These calculated values have been blurred a little, so none is exact.

For the pairing energy (positive = bound) for neutral pair from neutral constituents of a nearest-neighbor Va$_{O}$–Al$_{Sc}$ pair in cubic scandium oxide, approximate hybrid DFT (HSE06) yields about 0.1 eV.
Estimated activation barrier for 3D migration (upper bound) for P migration by the interstitial mechanism in ZrSiO4 (I41/amd, zircon-type, charge -1) (approximate DFT (r2SCAN)): about 1.56 eV.
System: a nearest-neighbor H$_{i}$–As$_{C}$ pair in C (carbon) (Fd$\bar{3}$m); functional: approximate hybrid DFT (HSE06); pairing energy (positive = bound) for E$_F$ = E$_v$ + E$_g$/2: 0.18 eV.
For reference, the approximate DFT (r2SCAN) minimum segregation energy for Rh dissolved in Ir at 800 K is about -0.51 eV.
As for interstitial zinc diffusion in AlAs (aluminum arsenide) (q=0), the three-dimensional migration energy with approximate DFT (r2SCAN) comes out at about 1.23 eV.
Result for interstitial hydrogen diffusion in rhombohedral lithium tantalate (q=+1), approximate DFT (r2SCAN) level, activation barrier for 3D migration (upper bound): 0.9 eV.
The predicted E(impurity in Si$_{0.75}$Ge$_{0.25}$) − E(impurity in Si) for Se incorporated on Ge or Si sites at the boundary between the Si$_{0.75}$Ge$_{0.25}$ layer and the underlying Si(110) (1.19×10¹⁴ per cm²) (remark: the alloy is an ordered stand-in), using approximate hybrid DFT (HSE06), is about -0.1 eV.
